# Approximate values from a learned model for materials that may not exist

ML-r2SCAN+rVV10 run on Nb(110) on Li-ended LiAlO2(101) (γ-LiAlO2 structure) finished: equilibrium interface separation d_eq = 1.8 Å